Surrogate-model predictions

* cubic Y2O3 (Ia-3), Zr on Y's site next to interstitial Cu: ML-estimated HSE06 hybrid DFT Eb (isolated defects minus complex) for Zr_Y^{+} + Cu_i^{-} -> (Zr_Y-Cu_i)^{0} 0.74 eV
* monoclinic hafnium oxide, (I_O + Ca_Hf) complex: ML-HSE06 hybrid DFT Eb (isolated defects minus complex) for neutral defects 5.4 eV
* bixbyite In2O3 (Ia-3), As on O's site next to F on O's site: ML-predicted HSE06 hybrid DFT Eb (isolated defects minus complex) for neutral defects 1.29 eV
* ceria (CeO2), (Ce_i + B_Ce) complex: ML-estimated HSE06 hybrid DFT Eb (isolated defects minus complex) for neutral defects 5.09 eV
* w-aluminum nitride, (Fe_Al + Ca_Al) complex: surrogate HSE06 hybrid DFT Eb (isolated defects minus complex) for neutral defects 0.44 eV
* rhombohedral LaAlO3 (R-3c), Be on La's site next to Zr on La's site: ML-HSE06 hybrid DFT Eb (isolated defects minus complex) for Be_La^{+} + Zr_La^{+} -> (Be_La-Zr_La)^{2+} 0.33 eV
* monoclinic gallium oxide, (F_i + F_O) complex: estimated HSE06 hybrid DFT Eb (isolated defects minus complex) for F_O^{+} + F_i^{0} -> (F_O-F_i)^{+} 0.3 eV
* 2H-WS2 (P63/mmc), Nb on W's site next to Ti on W's site: surrogate HSE06 hybrid DFT Eb (isolated defects minus complex) for EF at the VBM -0.07 eV
* rutile tin dioxide (P4_2/mnm, #136), (Nb_Sn + C_Sn) complex: ML-HSE06 hybrid DFT Eb (isolated defects minus complex) for neutral defects 0.52 eV
* monoclinic ZrO2 (P21/c), F on O's site next to Ni on Zr's site: ML-HSE06 hybrid DFT Eb (isolated defects minus complex) for F_O^{+} + Ni_Zr^{-} -> (F_O-Ni_Zr)^{0} 0.55 eV
* cubic C (carbon) (Fd-3m, #227), (Sr_C + P_C) complex: ML-predicted HSE06 hybrid DFT Eb (isolated defects minus complex) for neutral defects 3.97 eV
* 2H-tungsten diselenide (P6_3/mmc, #194), (Sc_W + Ga_W) complex: estimated HSE06 hybrid DFT Eb (isolated defects minus complex) for Ga_W^{-} + Sc_W^{0} -> (Ga_W-Sc_W)^{-} 0.72 eV
* monoclinic ordered Hf0.5Zr0.5O2 (Pc, #7), (H_i + As_O) complex, alloy in an ordered configuration: ML-predicted HSE06 hybrid DFT Eb (isolated defects minus complex) for EF at the CBM 0.35 eV
* CuAu-I ordered In0.5Ga0.5As (P-4m2, #115), (Cl_i + N_As) complex, alloy in an ordered configuration: ML-HSE06 hybrid DFT Eb (isolated defects minus complex) for N_As^{0} + Cl_i^{-} -> (N_As-Cl_i)^{-} 0.6 eV
* zinc-blende gallium arsenide (F-43m, #216), (Re_Ga + Mo_Ga) complex: surrogate HSE06 hybrid DFT Eb (isolated defects minus complex) for Mo_Ga^{+} + Re_Ga^{+} -> (Mo_Ga-Re_Ga)^{2+} -0.06 eV
* 4H-silicon carbide (P6_3mc, #186), (Sb_C + Ag_C) complex: ML-predicted HSE06 hybrid DFT Eb (isolated defects minus complex) for Ag_C^{0} + Sb_C^{+} -> (Ag_C-Sb_C)^{+} 0.63 eV
* zinc-blende cadmium telluride (F-43m, #216), (Ti_Cd + Sn_Cd) complex: ML-HSE06 hybrid DFT Eb (isolated defects minus complex) for Sn_Cd^{0} + Ti_Cd^{0} -> (Sn_Cd-Ti_Cd)^{0} 0.21 eV
* anatase (titanium dioxide), (Nb_Ti + Ba_Ti) complex: surrogate HSE06 hybrid DFT Eb (isolated defects minus complex) for Ba_Ti^{0} + Nb_Ti^{+} -> (Ba_Ti-Nb_Ti)^{+} 0.07 eV
* c-boron nitride, (In_B + Ba_B) complex: ML-estimated HSE06 hybrid DFT Eb (isolated defects minus complex) for Ba_B^{+} + In_B^{+} -> (Ba_B-In_B)^{2+} 0.64 eV
* diamond-cubic germanium (Fd-3m, #227), (P_Ge + N_Ge) complex: ML-estimated HSE06 hybrid DFT Eb (isolated defects minus complex) for neutral defects 1.47 eV
* cubic MgO (magnesium oxide) (Fm-3m, #225), (Be_i + Sc_Mg) complex: ML-predicted HSE06 hybrid DFT Eb (isolated defects minus complex) for EF at the CBM 0.75 eV
* hexagonal gallium nitride, (v_Ga + P_Ga) complex: ML-predicted HSE06 hybrid DFT Eb (isolated defects minus complex) for neutral defects 5.27 eV
* alpha-alumina (R-3c, #167), (Mg_Al + Fe_Al) complex: ML-HSE06 hybrid DFT Eb (isolated defects minus complex) for Fe_Al^{+} + Mg_Al^{-} -> (Fe_Al-Mg_Al)^{0} 0.68 eV
* diamond cubic silicon, (F_i + Ag_Si) complex: estimated HSE06 hybrid DFT Eb (isolated defects minus complex) for Ag_Si^{0} + F_i^{+} -> (Ag_Si-F_i)^{+} 0.76 eV
* romarchite (tin monoxide), (Mn_i + P_O) complex: surrogate HSE06 hybrid DFT Eb (isolated defects minus complex) for P_O^{-} + Mn_i^{3+} -> (P_O-Mn_i)^{2+} 1.19 eV
* wurtzite zinc(II) oxide (P6_3mc), defect pair of a Si-on-Zn substitution and a B-on-Zn substitution: surrogate HSE06 hybrid DFT Eb (isolated defects minus complex) for B_Zn^{+} + Si_Zn^{2+} -> (B_Zn-Si_Zn)^{3+} -0.72 eV
* quartz-type germanium dioxide, (Cu_i + Hf_Ge) complex: ML-HSE06 hybrid DFT Eb (isolated defects minus complex) for Hf_Ge^{0} + Cu_i^{2+} -> (Hf_Ge-Cu_i)^{2+} 0.34 eV
* zinc-blende Si0.5Ge0.5, (Co_i + Sn_Si) complex, alloy in an ordered configuration: ML-estimated HSE06 hybrid DFT Eb (isolated defects minus complex) for neutral defects 0.05 eV
* alpha-quartz silica, (Sb_Si + Nb_Si) complex: ML-estimated HSE06 hybrid DFT Eb (isolated defects minus complex) for Nb_Si^{0} + Sb_Si^{0} -> (Nb_Si-Sb_Si)^{0} 1.72 eV
* cubic scandium oxide (Ia-3, #206), (K_i + F_O) complex: estimated HSE06 hybrid DFT Eb (isolated defects minus complex) for neutral defects 0.96 eV
* molybdenite (molybdenum disulfide) (P6_3/mmc, #194), (Fe_i + P_S) complex: ML-HSE06 hybrid DFT Eb (isolated defects minus complex) for P_S^{-} + Fe_i^{+} -> (P_S-Fe_i)^{0} 0.67 eV
* hexagonal lanthanum oxide, (Sn_La + Cd_La) complex: surrogate HSE06 hybrid DFT Eb (isolated defects minus complex) for neutral defects 3.83 eV